These calculated values have been blurred a little, so none is exact.

In the case of migration of the S interstitial in rhombohedral FOY (2+ charge state) (remark: In r2SCAN a form with the displaced host atom further from the guest, or the host further rearranged, lies up to 0.6 eV below the lowest compact form; In r2SCAN the search met a form with two or more host atoms on other elements' sites, 2.3 eV under the path's top), the upper bound on the 3D migration barrier from approximate DFT-r2SCAN is about 3.39 eV.
Q: What is the approximate DFT-r2SCAN upper bound on the 3D migration barrier for migration of the Sn interstitial in θ-Al2O3 (neutral charge state)? A: 3.7 eV.
Within the approximate DFT-r2SCAN approximation, the upper bound on the 3D migration barrier for diffusion of the In_Be-V_Be complex in wurtzite BeO (1- charge state) takes the value 2.59 eV.
When migration of the F interstitial in WC-type NTa (remark: In r2SCAN a form with the displaced host atom further from the guest, or the host further rearranged, lies up to 1.2 eV below the lowest compact form) is treated with approximate DFT-r2SCAN, the upper bound on the 3D migration barrier is about 4.9 eV.
We report the approximate DFT-r2SCAN upper bound on the 3D migration barrier for W migration by the vacancy mechanism in HfO2 (Pca21, polar orthorhombic, on Hf's site, paired with a vacancy of Hf, charge -2) as 4.72 eV.
The upper bound on the 3D migration barrier for migration of the Mn interstitial in ordered ferroelectric HfO4Zr (neutral charge state, unpaired electrons: 1) (remark: If the spin changes on the way, to 3 unpaired electrons, the barrier in r2SCAN could be as low as 1.76 eV; If the spin changes on the way, to 3 unpaired electrons, the barrier in HSE06 could be as low as 1.50 eV), according to approximate DFT-r2SCAN, is about 3.1 eV.
The entry for migration of the Ni interstitial in wurtzite GaN (neutral charge state) records the approximate DFT-r2SCAN upper bound on the 3D migration barrier as about 2.0 eV.
Approximate DFT-r2SCAN predicts the upper bound on the 3D migration barrier for migration of the Mn interstitial in bulk 2H-Se2W (2+ charge state, unpaired electrons: 5) to be 4.00 eV.
Q: What is the approximate DFT-r2SCAN activation barrier for migration along the (0 0 1) plane (upper bound) for migration of the Sb interstitial in rutile GeO2 (5+ charge state)? A: about 2.26 eV.
The upper bound on the 3D migration barrier that approximate DFT-r2SCAN assigns to Si migration by the interstitial mechanism in SnO2 (P42/mnm, rutile, charge +4) (remark: In r2SCAN a form with the displaced host atom further from the guest, or the host further rearranged, lies up to 0.2 eV below the lowest compact form) is 2.7 eV.
Applied to N migration by the vacancy mechanism in Y3Al5O12 (Ia-3d, garnet, on O's site, paired with a vacancy of O, charge -1) (remark: At the highest saddle the closed shell isn't the lowest electronic state), approximate DFT-r2SCAN gives the upper bound on the 3D migration barrier as 3.5 eV.
